Estimates, from a fitted model

Columns: ML-estimated formation enthalpy [eV/atom]; ML-estimated thermal conductivity k [W/(m K)]
strontium chromium molybdenum oxide (Sr$_2$CrMoO$_8$) is -2.56 2.90
TiBr$_4$O$_8$ is -0.61 1.86
Ba3N2 (Ia-3) is -0.66 1.11
platinum iodide (PtI$_2$) is -0.16 2.54
Fe2Ge is -0.08 9.1
Ge$_2$Ru is -0.27 6.1
erbium gallium oxide (Er$_3$Ga$_2$O) is -1.46 13.0
Sr5HoMn2Al3 is -0.14 1.16
Sm$_5$Ru$_3$ intermetallic is -0.31 4.31
rubidium beryllium bromide (Rb$_2$BeBr$_4$) is -1.79 0.68
Sr$_5$Cr$_2$ intermetallic is 0.12 1.45
ScI3 is -1.40 1.24
calcium iron lead oxide (Ca$_4$Fe$_4$PbO$_{12}$) is -2.30 3.26
OI$_2$ is -0.15 1.43
chromium oxide (CrO) (C2/m, No. 12) is -1.96 11.9
FFeS is -1.44 4.47
GaNi$_2$ intermetallic is -0.36 27.2
WN$_{0.392}$O$_{0.588}$ is -0.84 18.2
TeBr$_4$ is -0.39 0.54
ScC2 is -0.29 56
NaCe2Mg2NbS8 is -1.80 1.19
Rb2FeSnTe4 is -0.64 0.68
TbIO is -3.00 2.86
Lu$_5$Cd$_{24}$ intermetallic is -0.23 41.5